Approximate values: calculated results with some random noise added.

According to approximate HSE, the binding energy of the complex (neutral defects, energy cost of separating the pair) for an Al–P defect pair (AlSi–PSi) in β-silicon carbide (remark: Al_Si(0) may not be converged) equals about 2.45 eV.
[approximate HSE] The change in the band-edge discontinuities (Ge side minus Si side) for C_Ge or C_Si at the Ge/Si(110) interface (1.59×10¹⁴ cm⁻²) is about 0.00 eV.
For the metastable E_CBM - E(−1/−2) of a C–La defect pair (CO–LaZr) in HZO (Pc, monoclinic, chemically ordered alloy), approximate HSE yields about 1.4 eV.
The band offset VBM(MoSe2) − VBM(Bi2Te3) for the MoSe2(0001)/Bi2Te3(0001) heterojunction, according to approximate r2SCAN+rVV10 with HSE06 band edges, is about -0.2 eV.
The approximate r2SCAN+rVV10 result for the W_sep of Ta(110) on BaO-ended BaTiO3(001) (cubic perovskite structure) (remark: the interface didn't stay intact; this method failed a lab check: a work of adhesion's change between two substrates) is about 1.53 J m⁻².
The change in electron Schottky barrier height obtained with approximate r2SCAN (VASP, relaxed) for As for Si in plane 3 (site 1, with 4 Si as neighbours) at a contact of amorphous Ti0.50Si0.50 on Si, sample 14 is -0.14 eV.
This section concerns the AlAs(110)/tetragonal GeO2(110) heterojunction, whose band offset CBM(AlAs) − CBM(GeO2) in approximate r2SCAN+rVV10 with HSE06 band edges is 0.7 eV.
Our approximate HSE estimate of the E(+1/0) - E_VBM for a S–Se defect pair (SSi–SeSi) in silicon is about 0.71 eV.
